None of the values below was calculated or measured; each is a machine-learned estimate of what the named method would yield. Some random noise has been added.

ML-r2SCAN | the Au(001)/rhombohedral MoB2-type MoB2(10-14) stack with 8.6e14 atoms/cm² of N between the layers (remark: not checked against measurements) | interfacial work of separation | about 0.7 J/m2
Going by ML-r2SCAN+rVV10, the relaxed interfacial work of separation for V(110)/NaF(001) (rock salt structure) with 6.4e14 atoms/cm² of N between film and substrate (remark: this method failed a lab check: a work of adhesion's change between two substrates) should be 0.8 J/m2.
Within ML-r2SCAN+rVV10, the work of separation after relaxation for Ag(111) deposited over N at 3.5 atoms per nm² on Ta-ended aluminium diboride-type TaB2(0001) (remark: this method has passed no lab check, and failed one on pairs that react) comes to 2.61 J/m2.
For the impurity-modified work of separation for the Cr(110)/B-type pentoxide-type Ta2O5(111) stack with a sheet density of 9.0e14 Si atoms per cm² between the layers (remark: this method failed a lab check: a work of adhesion's change between two substrates), the ML-r2SCAN+rVV10 value is about 1.1 J/m2.
With exchange and correlation described by ML-r2SCAN+rVV10, the impurity-modified work of separation for Sn(100) on fluorite-type CoSi2(111) with 4.1 O atoms per square nanometre trapped beneath the film (remark: this method has passed no lab check, and failed one on pairs that react) is 1.6 J/m².
Using ML-r2SCAN, we find that the impurity-modified work of separation for the Al(001)/B-ended AlB2(0001) (aluminium diboride structure) interface with N at a dose of 1.3e15 cm^-2 (remark: not checked against measurements) is about 0.0 J/m2.
The ML-r2SCAN result for the relaxed work of separation of the Be(0001)-on-Ti-ended aluminium diboride-type TiB2(0001) interface carrying 1.3e15 S atoms per square centimetre (remark: not checked against measurements) is 0.7 J/m².
Q: What is the ML-r2SCAN work of separation after relaxation for an overlayer of Ir(111) on Al-ended 312 MAX-type Ti3AlC2(0001) with Al at a coverage of 0.78 ML at the buried interface (remark: not checked against measurements)? A: 2.3 J/m2.
The ML-r2SCAN+rVV10 value of the relaxed film-substrate work of separation for WB(112) (α-MoB structure) covered first with 0.50 ML of O and then with NiAl(110) (remark: this method has passed no lab check, and failed one on pairs that react) is about 1.1 J/m².
The value we adopt for the ML-r2SCAN+rVV10 work of separation of Ag(001) on Al-ended 211 MAX-type Ti2AlC(0001) with 2.1e14 atoms/cm² of F between them (remark: this method has passed no lab check, and failed one on pairs that react) is 1.9 J/m².
The relaxed work of adhesion obtained with ML-r2SCAN for Pt(001)/TeO2(101) (paratellurite structure) with 4.6e14 C atoms per square centimetre between film and substrate (remark: not checked against measurements) is about 0.52 J/m2.
For VB(111) (CrB structure) coated with Sc(0001), with 1/4 ML of H at the boundary (remark: this method has passed no lab check, and failed one on pairs that react), the relaxed adhesion energy (work per area to split the interface, minimized over which surface keeps the impurity) expected from ML-r2SCAN+rVV10 is 3.59 J/m2.
Within ML-r2SCAN+rVV10, the relaxed interfacial work of separation for In(101) on Mo-ended Mo2B(001) (CuAl2 structure) with F at a dose of 3.3e14 cm^-2 trapped beneath the film (remark: this method has passed no lab check, and failed one on pairs that react) comes to 1.81 J/m².
